Estimates for ideal, clean interfaces

{"compound": "orthorhombic MoO3 (100) covered by cubic NiAl (110)", "method": "ML-estimated r2SCAN+rVV10", "remark": "this method failed a lab check: work of separation", "separation work [J/m²]": 1.2}
{"compound": "cubic TmN (100) covered by tetragonal Mn2Au (103)", "method": "ML-estimated r2SCAN+rVV10", "remark": "this method failed a lab check: work of separation", "separation work [J/m²]": 2}
{"compound": "cubic ScPd3 (100) covered by hexagonal Tm (10-10)", "method": "ML-estimated r2SCAN+rVV10", "separation work [J/m²]": 3.8}
{"compound": "I-42d CuBSe2(101) on Pnma GdScO3(100)", "method": "ML-estimated r2SCAN+rVV10", "separation work [J/m²]": 1.2}
{"compound": "cubic In2O3 (100) covered by cubic Pd (111)", "method": "ML-estimated r2SCAN+rVV10", "remark": "this method failed a lab check: work of separation", "separation work [J/m²]": 1.8}
{"compound": "P-3m1 Ni2In3(10-10) on Pnma SrY2O4(100)", "method": "ML-estimated r2SCAN+rVV10", "remark": "this method failed a lab check: work of separation", "separation work [J/m²]": 0.9}
{"compound": "orthorhombic Ag2BaSnS4 (010) covered by W (111) [Im-3m]", "method": "ML-estimated r2SCAN+rVV10", "remark": "this method failed a lab check: work of separation", "separation work [J/m²]": 2.3}
{"compound": "rhombohedral KDyS2 (10-14) covered by tetragonal Pt2Si (100)", "method": "ML-estimated r2SCAN+rVV10", "remark": "this method failed a lab check: work of separation", "separation work [J/m²]": 1.1}